Q: What does ML-r2SCAN with spin–orbit coupling give for monoclinic Sr7H7NO6Zn [C2/c, no. 15]?
A: The valence-band spin-splitting coefficient α is 0.0000 eV Å.